Approximate values: calculated results with some random noise added.

Evaluating the metastable transition level above valence band (+1/0) for a chlorine–fluorine defect pair (Cl_{O}–F_{O}) in α-Al₂O₃ (No. 167) with approximate r2SCAN gives about 5.53 eV.
Note that the approximate HSE06 binding energy (positive if they attract) (Mg_Hf(+1) + Sc_Hf(0) → Mg_Hf–Sc_Hf(+1)) for a magnesium–scandium defect pair (Mg_{Hf}–Sc_{Hf}) in o-HfO₂ (No. 29) (remark: the host may rearrange around Mg_Hf–Sc_Hf(+1); the host may rearrange around Mg_Hf(+1)) is about 0.15 eV.
The valence offset (film less substrate) for a SrTiO₃(110) [Pm3̄m]/Sb₂S₃(100) [Pnma] junction, according to approximate r²SCAN+rVV10 with HSE06 band edges, is about -1.19 eV.
Estimated electron barrier for the interface between Ir(001) and scheelite-structured SrMoO₄(112) (approximate r²SCAN+rVV10 with HSE06 band edges): 1.49 eV.
The approximate HSE06 result for the segregation energy (from the interior of InP) of magnesium sitting on aluminum or indium sites where the In₀.₅Al₀.₅As layer meets the underlying InP(001) (1.43 x 10^14 cm^-2) is about -0.03 eV.
For the hole barrier from the first layer into the second of the In₀.₆₂₅Al₀.₀₆₂₅Ga₀.₃₁₂₅As/In₀.₉₃₇₅Al₀.₀₆₂₅As₀.₇₅P₀.₂₅ interface, coherently strained to (110)-oriented InP, approximate HSE06+SOC yields about -0.1 eV.
Method: approximate r2SCAN; property: migration barrier (along [0 0 1]); structure: diffusion of the Al_{Zr}-V_{Zr} complex in tetragonal O₂Zr (5- charge state) (remark: The guest and the vacancy have formal charges of one sign, so they may repel, and be kept together only by the definition; With this defect the whole of the smaller supercell can distort from the tetragonal structure, and fall in r2SCAN by 0.8 eV; The lowest form's or the saddle's largest moves, in the smaller cell and then in HSE06, add up to over 0.8 Å, so HSE06's value is less sure); value: about 2.3 eV.
With approximate HSE06, the binding energy (positive if they attract) (between neutral defects) for a silicon–oxygen defect pair (Si_{Al}–Oᵢ) in corundum (Al₂O₃) is about 3.79 eV.
For a system consisting of a Ba₂PbO₄(110) [I4/mmm]/AlP(110) [F4̄3m] junction, the approximate r²SCAN+rVV10 with HSE06 band edges conduction offset (film less substrate) is -0.83 eV.
When a gallium–vacancy defect pair (Ga_{Zn}–V_{Zn}) in wurtzite OZn (No. 186) is treated with approximate HSE06, the transition level above valence band (0/-1) is about 0.81 eV.
The approximate r2SCAN unrelaxed work of separation for a-HfO₂ with a crystalline HfVN₂ metal gate, interfacial oxygen 2 nm⁻² (remark: a learned potential made the glass) is about 3.65 J/m².
The approximate r2SCAN unrelaxed work of separation for a-ZrO₂ with an AuMo metal gate (remark: a learned potential made the glass) is 1.88 J/m².
For InP covered by a-Sc₀.₅Tb₀.₅O₁.₀₉N₀.₂₇ (remark: a learned potential made the glass; this method failed its lab check; 4f levels left out), the approximate r²SCAN with hybrid band edges electron barrier is 2.23 eV.
Approximate r2SCAN migration barrier (in all three dimensions) for Cu migration by the interstitial mechanism in In2O3 (Ia-3, bixbyite, charge +2, unpaired electrons: 1): about 0.65 eV.
The approximate HSE06 result for the binding energy (positive if they attract) (Bi_Si(0) + S_Si(0) → Bi_Si–S_Si(0)) of a bismuth–sulfur defect pair (Bi_{Si}–S_{Si}) in diamond cubic Si is 1.58 eV.
For the top of the highest hop in which the guest moves for C migration by the vacancy mechanism in LiTaO3 (R3c, rhombohedral, on O's site, paired with a vacancy of O, charge 0) (remark: The lowest form's or the saddle's largest moves, in the smaller cell and then in HSE06, add up to over 0.8 Å, so HSE06's value is less sure), the approximate r2SCAN value is 2.13 eV.
This section concerns the Ge/SiGe (62.5% Ge) interface, coherently strained to (110)-oriented Ge, whose hole barrier from the first layer into the second in approximate HSE06+SOC is 0.2 eV.
